Rough figures, taken from calculations and perturbed at random.

Property: metastable acceptor ionization energy (0/-); system: a C–Ti defect pair (C_{O}–Ti_{Hf}) in orthorhombic HfO2 (hafnium dioxide) (Pca21); approximate r²SCAN value: about 2.18 eV.
In this work, the metastable trap level E_t − E_v (+/0) for a F–H defect pair (F_{O}–H_{i}) in monoclinic HfZrO4 (hafnium zirconate) (Pc, ordered alloy) at the approximate r²SCAN level is 1.88 eV.
The short answer is that the approximate HSE metastable trap level E_t − E_v (3+/2+) for Hf on Ga's site next to a vacancy of O in β-Ga2O3 (C2/m) (remark: Hf_Ga–v_O(+3) has rearranged away from the named sites) is about 3.36 eV.
[approximate r²SCAN] The metastable trap level E_t − E_v (-/2-) for a Ga–H defect pair (Ga_{Mg}–H_{i}) in MgO (magnesia) is 5.5 eV.
When N on O's site next to Y on Hf's site in HfSiO4 (I41/amd) (remark: N_O–Y_Hf(+4) may not be converged; the host may rearrange around N_O–Y_Hf(+4)) is treated with approximate HSE, the metastable trap level E_t − E_v (4+/3+) is about 1.2 eV.
Approximate r²SCAN | Si on Hf's site next to Si on Hf's site in monoclinic HfO2 (P21/c) (remark: some electrons of Si_Hf–Si_Hf(-4) may be the host's own; Si_Hf–Si_Hf(-4) may not be converged) | metastable trap level E_t − E_v (3-/4-) | 4.43 eV
Evaluating the metastable trap level E_t − E_v (+/0) for a B–N defect pair (B_{Mg}–N_{O}) in MgO (magnesia) with approximate HSE gives about 1.14 eV.
In the case of a S–F defect pair (S_{O}–F_{i}) in alpha-quartz silicon dioxide (P3221) (remark: S_O–F_i(+3) can rearrange into a lower defect; S_O–F_i(+3) may not be converged; the host may rearrange around S_O–F_i(+3)), the metastable trap level E_t − E_v (3+/2+) from approximate HSE is about 0.2 eV.
The approximate HSE metastable trap level E_t − E_v (5+/4+) for a C dopant on an O site (C_{O}) in m-hafnium dioxide is about 1.51 eV.
